1. AsBaCuS3 (Pbam): ML-HSE06 high-frequency dielectric constant ε_∞ 5.9
2. Ac3AlO6 (P2_1/c): ML-HSE06 high-frequency dielectric constant ε_∞ 3.9
3. GaSe3Si (P-31m): ML-r2SCAN and r2SCAN+rVV10 high-frequency dielectric constant ε_∞ 9
4. H6Re8RuSi14Th (P-1): ML-r2SCAN high-frequency dielectric constant ε_∞ 17
5. ordered Cs2Rb2CuGaSe2.5S1.5 (P2): ML-r2SCAN high-frequency dielectric constant ε_∞ (r2SCAN) 3.9
6. Mg3Si8P14 (P21/c): ML-HSE06 high-frequency dielectric constant ε_∞ 9
7. LiSe2V (P6_3/mmc): ML-HSE06, on the structure from r2SCAN+rVV10 high-frequency dielectric constant (HSE06) 11
8. ordered Sr2.4Ca1.6P2O (P2): ML-r2SCAN and r2SCAN+rVV10 high-frequency dielectric constant ε_∞ 6.3